ML-HSE06+SOC predicts that an Al<sub>0.5625</sub>Ga<sub>0.4375</sub>N/In<sub>0.125</sub>Al<sub>0.875</sub>N heterostructure, pseudomorphic on GaN(0001) (remark: this method failed a lab check) has a valence band offset ΔE<sub>v</sub> (positive if lower in In<sub>0.125</sub>Al<sub>0.875</sub>N) of 0.1 eV.
ML-HSE06+SOC gives Zn0.875Cd0.125Se/Al0.5Ga0.5As0.1875P0.8125 on Ge(110) (remark: this method failed a lab check) a valence band offset ΔE<sub>v</sub> (positive if lower in Al<sub>0.5</sub>Ga<sub>0.5</sub>As<sub>0.1875</sub>P<sub>0.8125</sub>) of -0.4 eV.